Within ML-r2SCAN+U, Ti$_{4}$Sr$_{3}$Ra$_{3}$O$_{16}$ [P1] is found to have a vibrational Helmholtz free energy at 600 K of -83 meV/atom.

Within ML-r2SCAN meta-GGA, Zn$_{3}$PdLa$_{2}$Ge$_{4}$ [P$\bar{4}$m2] is found to have a 12 component of the elastic stiffness tensor in Voigt notation of 64 GPa.

AuMn$_{2}$Pd [R$\bar{3}$m] was studied in ML-r2SCAN meta-GGA, where its 12 component of the elastic stiffness tensor in Voigt notation equals 110 GPa.

Within ML-r2SCAN+rVV10, C$_{5}$H$_{15}$Br$_{2}$NPMo [P$\bar{1}$] is found to have an energy separation between the two highest valence bands of 0.036 eV.

Within ML-r2SCAN meta-GGA, Ca$_{4}$IrNAu$_{2}$ [P2/m] is found to have a lowest plasmon energy ħω_pl of 10.1 eV.

Within ML-r2SCAN+U, TiSnSc$_{2}$O$_{6}$ [R$\bar{3}$] is found to have a Poisson's ratio ν of 0.299.

SnMn$_{2}$Ga [P6$_{3}$/mmc] was studied in ML-r2SCAN meta-GGA, where its DOS(E$_{F}$) equals 0.491 per eV per atom.

Mn$_{2}$MgCu$_{3}$O$_{8}$ [R$\bar{3}$m] (at 300 K) was studied in ML-r2SCAN+U, where its thermal diffusivity α (lattice only) equals 2.87 mm²/s.

Within ML-r2SCAN+rVV10 with HSE06 band edges, the GeS(001) [Pnma]/Al$_{2}$O$_{3}$(0001) [R$\bar{3}$c] heterojunction is found to have a conduction band offset of the film with respect to the substrate of -4.19 eV.

K5Ge2F13 [C2/m] was studied in ML-r2SCAN meta-GGA, where its ΔE to next CB equals 1.75 eV.

Within ML-r2SCAN shifted to the HSE06 gap, U$_{2}$Ra$_{3}$O$_{7}$ [I4/mmm] is found to have a real part of the refractive index at 589 nm with the electric field perpendicular to c of 2.18.

Within ML-r2SCAN meta-GGA, LaBiSr$_{2}$O$_{6}$ [R3] is found to have a cohesive energy per atom of 5.22 eV per atom.

AuAg$_{5}$Sc$_{6}$ [Cmmm] was studied in ML-r2SCAN meta-GGA, where its reflectivity (550 nm) equals 33.1 %.

Cs$_{3}$P$_{6}$N$_{11}$ [P4$_{1}$32] was studied in ML-r2SCAN meta-GGA, where its vibrational Helmholtz free energy at 50 K equals 99.8 meV/atom.

Within ML-r2SCANh, BiAgO$_{3}$ [R3] is found to have an estimated energy gap including spin-orbit interaction of 0.50 eV.

Within ML-r2SCAN meta-GGA, FeY$_{4}$Se$_{5}$ [I4/mmm] is found to have a Poisson's ratio ν of 0.265.